Estimates, from a fitted model

# ML-estimated ΔH_f [eV/atom]; ML-estimated bulk modulus [GPa]; ML-estimated Vickers hardness [gigapascals]; ML-estimated highest phonon frequency [cm⁻¹]
CdSi | 0.09 65 2.7 320
SnPd2 | -0.60 140 3.0 200
MnGaRh2 | -0.63 190 5.1 250
ordered PTe4.5Se15.5 | -0.01 17 0.9 350
MgH8F2O4 | -1.59 33 1.2 3600
MgH6WO7 | -1.60 45 2.5 3000
SbSe (Fm-3m) | -0.21 45 1.0 150
NbCo2Si | -0.50 220 11 310
NaTbO2 | -3.08 90 4.7 480
C4Ni17 | 0.02 210 6.0 680
KSc(SO4)2 | -2.29 30 3.5 1200
HfAl0.59Zn2.41 | -0.35 110 4.8 290
Nd2Ti17 | -0.04 90 3.4 280
Ga0.08Al0.92Br3 | -1.36 7.9 0.66 450
Cs2MgF4 (R-3, rhombohedral) | -3.37 31 1.5 470
Ag0.35Bi0.55I1.9H0.1 | -0.35 16 0.63 330